| Formula | Symmetry | Method | Strongest infrared line's intensity [km/mol] |
|---|---|---|---|
| orthorhombic Ca2Sc2O5 | Imm2, No. 44 | ML-r2SCAN | 1548 |